Machine-learning estimates, not calculations

- rutile TiO2, nearest-neighbor pair of a C interstitial and Ga replacing a Ti atom: estimated HSE06 binding energy (positive if they attract) (Ga_Ti(0) + C_i(+4) → Ga_Ti–C_i(+4)) 0.46 eV
- rutile GeO2, substitutional B on the Ge site and Si substituting for Ge side by side: ML-estimated HSE06 binding energy when E_F lies at the conduction band's bottom 0.07 eV
- InGaZnO4 (P2/m), Li_Ga-Mn_Ga complex, an ordered alloy: surrogate HSE06 (remark: shallow levels aren't counted) +2/+1 level, VBM-referenced 0.04 eV
- hexagonal GaN, F interstitial beside K at a Ga site: ML-predicted HSE06 binding energy of the +1 complex 1.61 eV
- Ni, Bi_Ni–V_Ni pair, fcc: ML-predicted r2SCAN migration barrier 1.45 eV
- zinc-blende ZnS (F-43m), substitutional Cd on the Zn site and a single Si atom replacing S on neighbouring sites: estimated HSE06 (remark: shallow levels aren't counted) energy of the +2/0 transition above the valence band top 0.59 eV
- bixbyite Y2O3, Fe_i-Na_i pair: ML-predicted HSE06 (remark: shallow levels aren't counted) transition level above valence band (+1/0) 5.26 eV
- 3C-SiC, complex of a F_i interstitial and a Ni atom at an interstitial site: surrogate HSE06 (remark: shallow levels aren't counted) energy of the 0/-1 transition above the valence band top 1.5 eV